Q: What does ML-r2SCAN with HSE06 band edges give for the interface between V₃Sn and ZnO(000-1) (remark: this method failed a lab check)?
A: The electron barrier is 0.14 eV.

Task: estimate the ML-r2SCAN on a learned potential's paths result for Ni diffusion via vacancies in Ni₂CdSnS₄ [I-42m] (ion charge: 1, path: the easiest).
Answer: migration barrier 1.02 eV

Q: What does ML-r2SCAN+rVV10 give for Be₃Bi₂P₄ [P2]?
A: The plasma frequency is 2.16 eV.

Task: estimate the ML-r2SCAN+rVV10 result for MgSnF₆·6H₂O [P2₁/c].
Answer: mean electron effective mass 0.67 m_e